Formula & Symmetry & Functional & CBM effective mass [m₀] \\
\hline
RbZnVF6 & Imma & ML-r2SCAN+U & 21.3 \\
HgAs$_2$ & Pna2$_1$ & ML-r2SCAN & 0.129 \\